Crystal & Method & Remark & Estimated optical band gap E$_{g}$ from the Tauc plot [eV] \\
\hline
non-crystalline Ta$_{0.64}$Te$_{0.21}$Zr$_{0.15}$O$_{x}$ & ML-r²SCAN with HSE06's shift & a learned potential made the glass; this method failed a lab check & 4.35 \\
non-crystalline Ti$_{0.58}$Bi$_{0.33}$Ge$_{0.09}$O$_{x}$ & ML-r²SCAN with HSE06's shift & a learned potential made the glass; this method failed a lab check & 3.75 \\
non-crystalline Si-Mg-O-N (cation ratio Si:Mg = 78:22, N/(N+O) = 0.76) & ML-r²SCAN with HSE06's shift & a learned potential made the glass; this method failed a lab check & 4.76 \\
amorphous La28Sb8Te36Ag28 & ML-r²SCAN with HSE06's shift & a learned potential made the glass; this method failed a lab check & 1.52 \\
amorphous Ag54Se31Sn15 & ML-r²SCAN with HSE06's shift & a learned potential made the glass; this method failed a lab check & 1.08 \\
non-crystalline Zr$_{0.51}$Bi$_{0.25}$Te$_{0.24}$O$_{x}$ & ML-r²SCAN with HSE06's shift & a learned potential made the glass; this method failed a lab check & 3.81 \\
non-crystalline Ti$_{0.5}$Zn$_{0.31}$Zr$_{0.19}$O$_{x}$ & ML-r²SCAN with HSE06's shift & a learned potential made the glass; this method failed a lab check & 4.16 \\
non-crystalline Si-La-O-N (cation ratio Si:La = 71:29, N/(N+O) = 0.25) & ML-r²SCAN with HSE06's shift & a learned potential made the glass; this method failed a lab check & 5.06 \\
non-crystalline Si-Ca-O-N (cation ratio Si:Ca = 85:15, N/(N+O) = 0.36) & ML-r²SCAN with HSE06's shift & a learned potential made the glass; this method failed a lab check & 5.39 \\
amorphous Ge44Sb8Sn28S20 & ML-r²SCAN with HSE06's shift & a learned potential made the glass; this method failed a lab check & 0.27 \\
non-crystalline W-Y-Al-O-N (cation ratio W:Y:Al = 80:11:9, N/(N+O) = 0.05) & ML-r²SCAN with HSE06's shift & a learned potential made the glass; this method failed a lab check & 3.96 \\
non-crystalline Ta$_{0.68}$Te$_{0.28}$Si$_{0.04}$O$_{x}$ & ML-r²SCAN with HSE06's shift & a learned potential made the glass; this method failed a lab check & 4.25 \\